Task: estimate the ML-r2SCAN shifted to the HSE06 gap result for La$_{3}$GaO$_{6}$ (space group P2$_{1}$/c).
Answer: onset of direct absorption at 10 per μm 6.17 eV

Q: What does ML-r2SCAN shifted to the HSE06 gap give for RaAc$_{2}$ZnO$_{5}$ (space group I4/mcm)?
A: The onset of direct absorption at 10 per μm is 5.92 eV.

Task: estimate the ML-r2SCAN+rVV10 shifted to the HSE06 gap result for S$_{8}$H$_{17}$ClF$_{2}$N$_{3}$O$_{2}$P (space group P$\bar{1}$).
Answer: onset of direct absorption at 10 per μm 4.65 eV

Task: estimate the ML-r2SCAN+rVV10 shifted to the HSE06 gap result for C$_{8}$H$_{6}$Cu$_{2}$I$_{2}$N$_{2}$ (space group P2$_{1}$/c).
Answer: onset of direct absorption at 10 per μm 2.39 eV